Output of a DFT surrogate for materials that may not exist (not calculations)

Calculations on the a-Al₀.₅Ta₀.₅O₁.₄₅N₀.₃₆/SiGe heterojunction with ML-r²SCAN with hybrid band edges, after melting in r²SCAN (remark: this method failed a lab check) yield a conduction band discontinuity (barrier for electrons) of 0.98 eV.